Estimated by a model fitted to DFT

{"compound": "film of NdZn(110) on PtSn2(110)", "method": "ML-r2SCAN+rVV10", "W_sep [J/m^2]": 2.16}
{"compound": "film of trigonal La2O3(0001) on RbSmS2(11-20)", "method": "ML-r2SCAN+rVV10", "W_sep [J/m^2]": 0.89}
{"compound": "P63/mmc Ti2GaN(0001) on Cmcm TaB(111)", "method": "ML-r2SCAN+rVV10", "W_sep [J/m^2]": 4.74}
{"compound": "film of NbB2(10-11) on In(110)", "method": "ML-r2SCAN+rVV10", "W_sep [J/m^2]": 1.59}
{"compound": "P63/mmc Ru(0001) on Fm-3m ZrN(100)", "method": "ML-r2SCAN+rVV10", "W_sep [J/m^2]": 3.15}
{"compound": "film of Ti(0001) on Ta2B(101)", "method": "ML-r2SCAN+rVV10", "W_sep [J/m^2]": 4.81}
{"compound": "film of Cr3Si(100) on hexagonal YSi2(10-10)", "method": "ML-r2SCAN+rVV10", "W_sep [J/m^2]": 3.48}
{"compound": "W(110)/TaSi2(11−21) (C40 structure)", "method": "ML-r2SCAN+rVV10", "remark": "this method has passed no lab check, and failed one on pairs that react", "W_sep [J/m^2]": 4.58}
{"compound": "film of NiB(110) on Pt2Si(112)", "method": "ML-r2SCAN+rVV10", "W_sep [J/m^2]": 3.05}
{"compound": "film of NbAs(001) on HfC(100)", "method": "ML-r2SCAN+rVV10", "W_sep [J/m^2]": 3.01}
{"compound": "K(110)/CaMoO4(001) (scheelite structure)", "method": "ML-r2SCAN+rVV10", "remark": "this method failed a lab check: a work of adhesion's change between two substrates", "W_sep [J/m^2]": 0.64}
{"compound": "film of Ca3V2O8(100) on SnO2(101)", "method": "ML-r2SCAN+rVV10", "W_sep [J/m^2]": 1.01}
{"compound": "film of PbZrO3(001) on CaS(100)", "method": "ML-r2SCAN+rVV10", "W_sep [J/m^2]": 1.71}
{"compound": "Ni(001) on ScPO4(100) (zircon structure)", "method": "ML-r2SCAN+rVV10", "remark": "this method failed a lab check: a work of adhesion's change between two substrates", "W_sep [J/m^2]": 0.92}
{"compound": "film of KrF2(112) on AgLaOS(102)", "method": "ML-r2SCAN+rVV10", "W_sep [J/m^2]": 1.11}
{"compound": "film of Li(100) on Cu3Sn(001)", "method": "ML-r2SCAN+rVV10", "W_sep [J/m^2]": 1.78}
{"compound": "P63/mmc Co(10-10) on P-3m1 SrZn2P2(0001)", "method": "ML-r2SCAN+rVV10", "remark": "this method failed a lab check: work of separation", "W_sep [J/m^2]": 2.09}
{"compound": "film of Ni2Si(100) on Gd3GaO6(110)", "method": "ML-r2SCAN+rVV10", "remark": "this method failed a lab check: work of separation", "W_sep [J/m^2]": 1.4}
{"compound": "film of TaTe2(20-1) on SnO2(100)", "method": "ML-r2SCAN+rVV10", "remark": "this method failed a lab check: work of separation", "W_sep [J/m^2]": 0.36}
{"compound": "film of LiTl(110) on TaNi2(001)", "method": "ML-r2SCAN+rVV10", "W_sep [J/m^2]": 2.64}
{"compound": "film of Ag2F(01-11) on PrCuS2(001)", "method": "ML-r2SCAN+rVV10", "remark": "this method failed a lab check: work of separation", "W_sep [J/m^2]": 1.18}
{"compound": "film of hexagonal C(0001) on Li3P(10-10)", "method": "ML-r2SCAN+rVV10", "remark": "this method failed a lab check: work of separation", "W_sep [J/m^2]": 0.27}
{"compound": "film of TbTe(100) on TmNiSb(100)", "method": "ML-r2SCAN+rVV10", "remark": "this method failed a lab check: work of separation", "W_sep [J/m^2]": 1.7}
{"compound": "film of Mg2Ge(111) on ZrGeTe4(010)", "method": "ML-r2SCAN+rVV10", "W_sep [J/m^2]": 0.39}
{"compound": "film of ScB12(100) on TaN(10-10) [P-62m]", "method": "ML-r2SCAN+rVV10", "W_sep [J/m^2]": 4.21}
{"compound": "Cmc21 MoP2(010) on P42/mnm MgH2(110)", "method": "ML-r2SCAN+rVV10", "remark": "this method failed a lab check: work of separation", "W_sep [J/m^2]": 0.94}
{"compound": "film of W5Si3(110) on InGaP2(112) [zincblende (110)]", "method": "ML-r2SCAN+rVV10", "remark": "this method failed a lab check: work of separation", "W_sep [J/m^2]": 2.53}
{"compound": "film of Cu(110) on CoGe(100)", "method": "ML-r2SCAN+rVV10", "W_sep [J/m^2]": 3.63}
{"compound": "film of PtGe2(110) on Ni2Si(001)", "method": "ML-r2SCAN+rVV10", "W_sep [J/m^2]": 2.61}
{"compound": "film of Ta2Ni(211) on TaS3(10-1)", "method": "ML-r2SCAN+rVV10", "W_sep [J/m^2]": 2.75}
{"compound": "film of SnF3(100) on NaI(100)", "method": "ML-r2SCAN+rVV10", "W_sep [J/m^2]": 0.35}
{"compound": "Pmmn CuTe(001) on P-62m Pt2Ge(10-10)", "method": "ML-r2SCAN+rVV10", "W_sep [J/m^2]": 0.97}